Estimates for ideal, clean interfaces

1. MoP2 (010)/PtS (110) interface: ML-predicted r²SCAN+rVV10 (remark: this method failed a lab check: work of separation) work of separation 1.8 J m⁻²
2. C2/m NbAs2(10-1) on P312 SrGeTeO6(0001): ML-predicted r²SCAN+rVV10 (remark: this method failed a lab check: work of separation) work of separation 0.5 J m⁻²
3. Ti2AlC (0001)/RbO (001) interface: ML-predicted r²SCAN+rVV10 (remark: this method failed a lab check: work of separation) work of separation 0.3 J m⁻²
4. Fm-3m LuS(100) on Fd-3m HfMo2(100): ML-predicted r²SCAN+rVV10 work of separation 2.9 J m⁻²
5. Co2AlSi2 (0001)/Pd2Si (0001) interface: ML-predicted r²SCAN+rVV10 work of separation 3 J m⁻²
6. P4/nmm TaMoN(001) on I-42d AgGaTe2(110): ML-predicted r²SCAN+rVV10 (remark: this method failed a lab check: work of separation) work of separation 1 J m⁻²
7. Im-3m Ir3Ge7(100) on F-43m YNiBi(100): ML-predicted r²SCAN+rVV10 (remark: this method failed a lab check: work of separation) work of separation 2.1 J m⁻²
8. Pm-3m ScPt(110) on C2/m In2Si2O7(010): ML-predicted r²SCAN+rVV10 (remark: this method failed a lab check: work of separation) work of separation 2.8 J m⁻²
9. Na (110)/NiGe (210) (MnP type) interface: ML-predicted r²SCAN+rVV10 (remark: this method has passed no lab check, and failed one on pairs that react) work of separation 1.5 J m⁻²
10. Rh (111)/KCuO2 (110) interface: ML-predicted r²SCAN+rVV10 (remark: this method failed a lab check: work of separation) work of separation 1.3 J m⁻²
11. Pmc21 AlInN2(100) [wurtzite (11-20)] on Pnma BaI2(001): ML-predicted r²SCAN+rVV10 work of separation 0.4 J m⁻²
12. Fm-3m ZrC(100) on P6/mmm TaB2(10-11): ML-predicted r²SCAN+rVV10 work of separation 2.3 J m⁻²
13. MoP (10-10)/ZrW2 (110) interface: ML-predicted r²SCAN+rVV10 work of separation 4.2 J m⁻²
14. P63/mmc V2AlC(0001) on P6/mmm LaCu2(0001): ML-predicted r²SCAN+rVV10 work of separation 3.8 J m⁻²
15. RuAl(110) on HfC(110) (rock salt structure): ML-predicted r²SCAN+rVV10 (remark: this method has passed no lab check, and failed one on pairs that react) work of separation 4.4 J m⁻²
16. RbH (110)/Ba2SnO4 (001) interface: ML-predicted r²SCAN+rVV10 work of separation 0.5 J m⁻²